Output of a DFT surrogate for materials that may not exist (not calculations):

ML-r2SCAN+rVV10 run on amorphous Zr0.87Ta0.13O2.06 (remark: a learned potential made the glass) finished: average bond length = 2.117 angstrom
ML-r2SCAN+rVV10 run on amorphous Te0.71Si0.29O2 (remark: a learned potential made the glass) finished: average bond length = 1.865 angstrom
ML-r2SCAN+rVV10 run on amorphous Pt39Se27Te34 (remark: a learned potential made the glass) finished: average bond length = 2.696 angstrom
ML-r2SCAN+rVV10 run on amorphous Si0.46Hf0.31Ta0.23O2.12 (remark: a learned potential made the glass) finished: average bond length = 1.868 angstrom
ML-r2SCAN run on amorphous W58N42 (remark: a learned potential made the glass) finished: average bond length = 2.552 angstrom
ML-r2SCAN run on amorphous Mo47B29La24 (remark: a learned potential made the glass) finished: average bond length = 2.914 angstrom
ML-r2SCAN+rVV10 run on amorphous Ga42Si22Te21Se15 (remark: a learned potential made the glass) finished: average bond length = 2.511 angstrom
ML-r2SCAN run on amorphous Co0.65Y0.2B0.15 (remark: a learned potential made the glass) finished: average bond length = 2.640 angstrom
ML-r2SCAN+rVV10 run on amorphous Al0.46Y0.35Ca0.19O1.41 (remark: a learned potential made the glass) finished: average bond length = 2.131 angstrom
ML-r2SCAN+rVV10 run on non-crystalline Bi26Sn4As14Te56 (remark: a learned potential made the glass) finished: average bond length = 2.841 angstrom
ML-r2SCAN+rVV10 run on amorphous Ta0.82La0.18O2.32 (remark: a learned potential made the glass) finished: average bond length = 2.090 angstrom
ML-r2SCAN+rVV10 run on amorphous Zn0.52In0.41Sn0.07Ox (remark: a learned potential made the glass) finished: average bond length = 2.074 angstrom
ML-r2SCAN+rVV10 run on amorphous Ge29S49Bi22 (remark: a learned potential made the glass) finished: average bond length = 2.459 angstrom
ML-r2SCAN+rVV10 run on amorphous Ti0.74Co0.13N0.13 (density 2.216 g/cm³) (remark: a learned potential made the glass) finished: average bond length = 2.505 angstrom
ML-r2SCAN+rVV10 run on amorphous silicon calcium zirconium oxynitride (Ca/(Si+Ca+Zr) = 0.23, Zr/(Si+Ca+Zr) = 0.14, N/(N+O) = 0.44) (remark: a learned potential made the glass) finished: average bond length = 2.002 angstrom
ML-r2SCAN+rVV10 run on amorphous Si73H14N6C7 at 2.010 g/cm³ (remark: a learned potential made the glass) finished: average bond length = 2.263 angstrom
ML-r2SCAN+rVV10 run on amorphous aluminum tantalum oxynitride (Ta/(Al+Ta) = 0.09, N/(N+O) = 0.6) (remark: a learned potential made the glass) finished: average bond length = 1.883 angstrom
ML-r2SCAN+rVV10 run on amorphous Sn73Mg15Fe12 oxide (remark: a learned potential made the glass) finished: average bond length = 2.064 angstrom
ML-r2SCAN+rVV10 run on amorphous Nb69Al24Ti7 oxide (remark: a learned potential made the glass) finished: average bond length = 1.919 angstrom
ML-r2SCAN+rVV10 run on amorphous Hf49Al29Si22 oxide (remark: a learned potential made the glass) finished: average bond length = 1.952 angstrom
ML-r2SCAN+rVV10 run on amorphous Zr0.36C0.16N0.33H0.15 (density 2.798 g/cm³) (remark: a learned potential made the glass) finished: average bond length = 1.981 angstrom
ML-r2SCAN+rVV10 run on amorphous Nb0.1Te0.81Se0.09 (remark: a learned potential made the glass) finished: average bond length = 2.763 angstrom
ML-r2SCAN+rVV10 run on amorphous Hf71Si22Zr7 oxynitride with 25% N (remark: a learned potential made the glass) finished: average bond length = 2.055 angstrom
ML-r2SCAN+rVV10 run on amorphous In0.46Ga0.09As0.45 (remark: a learned potential made the glass) finished: average bond length = 2.645 angstrom